Within ML-r2SCAN, CuYBaS<sub>3</sub> [Pnma] is found to have a F<sub>vib</sub> including zero-point energy at 50 K of 32 meV atom⁻¹.
PdNi<sub>2</sub>Fe<sub>8</sub>Hf<sub>3</sub>Sr [I-4m2] was studied in ML-r2SCAN, where its net magnetic moment μ equals 1.28 μB/atom.
Within ML-r2SCAN, Rh<sub>6</sub>Ti<sub>5</sub>Hf [Immm] is found to have a ρ<sub>0λ</sub> product of 15 ×10⁻¹⁶ Ω m².
Pr<sub>4</sub>Ag<sub>5</sub>Si<sub>4</sub>O<sub>16</sub>F [I-4] was studied in ML-r2SCAN, where its maximum g<sub>33</sub> over all directions equals 16 mV m/N.
rhombohedral Ag3CeClS3 [R3m] was studied in ML-r²SCAN+rVV10, where its energy offset between the first and second valence bands equals 0.06 eV.
Within ML-r2SCAN, AuPt<sub>12</sub>Pd<sub>2</sub>Mo [C222] is found to have a square root of the mean-square Fermi velocity of 2.9 ×10⁵ m/s.
Within ML-r²SCAN+rVV10, NpS5 [P-3] is found to have a cohesive energy (E<sub>coh</sub>) of 4.3 eV per atom.
Within ML-r2SCAN, Ga<sub>7</sub>In<sub>9</sub>Mg<sub>6</sub>Sr [P-4m2] is found to have a θ<sub>D</sub> of 187 K.
CoFeZrCa [F-43m] was studied in ML-r2SCAN, where its visible light transmission (VLT) through a 10 nm film equals 24 %.
Within ML-r2SCAN, ZrBiPuO6 [P42nm] is found to have a predicted electronic band gap E<sub>g</sub> with SOC included of 0.8 eV.
Within ML-r2SCAN, Sr2V5As3N2 [I4/mmm] is found to have an elastic modulus c<sub>44</sub> of 47 GPa.
RuY<sub>2</sub>O<sub>5</sub> [C2/c] was studied in ML-r²SCAN+SOC, where its spin-splitting parameter α of the conduction band equals 0.000 eV Å.
GaRhCoV [F-43m] was studied in ML-r2SCAN, where its reflectivity for light of wavelength 450 nm equals 59 %.
Within ML-r2SCAN, Cd<sub>2</sub>PdLa [P2/m] is found to have a net magnetic moment μ of 0.00 μB/atom.
Within ML-r2SCAN, Pt<sub>7</sub>Mg<sub>3</sub> [C2/m] is found to have an interband imaginary permittivity ε″ at 0.75 eV of 65.
AlZn<sub>4</sub>Au<sub>3</sub>Y<sub>2</sub> [P-4m2] was studied in ML-r2SCAN, where its lowest unscreened intraband plasma energy over electric-field directions equals 4.5 eV.
Within ML-r²SCAN+rVV10, against HSE06's band edges, substitutional phosphorus on the sulfur site in Au<sub>2</sub>S<sub>3</sub>O<sub>10</sub> [Cmc2<sub>1</sub>] is found to have a depth of the deepest CTL from the closest band edge of 0.9 eV.
Within ML-r2SCAN, Bi<sub>2</sub>Ag<sub>2</sub>ScSr [Pnnm] is found to have an interband imaginary permittivity ε″ at 1 eV of 9.
TlYTeO<sub>6</sub> [P-31c] was studied in ML-r²SCAN+U, where its F<sub>vib</sub> including zero-point energy at 100 K equals 63 meV atom⁻¹.
Within ML-r²SCAN+U shifted to the HSE06 gap, U<sub>2</sub>SrCs<sub>2</sub>O<sub>7</sub> [P-1] is found to have an index of refraction n for 589 nm light of 1.9.
Within ML-r2SCAN, Ni<sub>4</sub>La<sub>2</sub>SbAs<sub>3</sub> [P-4m2] is found to have a mean atomic volume of 18 A^3/atom.
Ba2Li2MgO2Se2 [Imma] was studied in ML-r²SCAN shifted to the HSE06 gap, where its birefringence at 589 nm equals 0.04.
RbTl(SeO4)2 [P-1] was studied in ML-r2SCAN, where its energy of the next conduction band above the lowest one equals 2.1 eV.
ScPt3Sr2 [P63/mmc] was studied in ML-r2SCAN, where its interband imaginary permittivity ε″ at 2 eV equals 12.
Sc<sub>10</sub>Ge<sub>2</sub>Pd<sub>2</sub>PtRh [C2/m] was studied in ML-r2SCAN, where its average interband ε₂ between 800 and 2500 nm equals 35.
Within ML-r²SCAN+rVV10, Ni<sub>9</sub>Mg<sub>3</sub>Pu<sub>8</sub>O<sub>4</sub> [P-31m] is found to have a density of states at the Fermi level with spin-orbit coupling of 1.0 per eV per atom.
HgAl4As4S [R3m] was studied in ML-r²SCAN shifted to the HSE06 gap, where its refractive index for 589 nm light polarised normal to the c axis equals 3.2.
V<sub>6</sub>MnMg<sub>21</sub>La<sub>4</sub>O<sub>36</sub> [C2] was studied in ML-r²SCAN+U, where its elastic modulus c<sub>66</sub> equals 98 GPa.
NaYTe<sub>4</sub>Rh<sub>4</sub>O<sub>20</sub> [P-1] was studied in ML-r²SCAN+U, where its m<sub>h</sub>* (∥ c) equals 6 mₑ.
Within ML-r²SCAN+rVV10 shifted to the HSE06 gap, NbN<sub>2</sub>F<sub>5</sub> [Imm2] is found to have a V-number of 58.
Within ML-r²SCAN+rVV10, cubic TaC (100) grown on cubic SrZrO<sub>3</sub> (100) is found to have a shortest nearest-neighbour distance across the interface of 2.2 Å.
Within ML-r²SCAN and r²SCAN+rVV10, Al<sub>2</sub>CdTe<sub>3</sub>Se [P1] is found to have an index of refraction (n) of 2.6.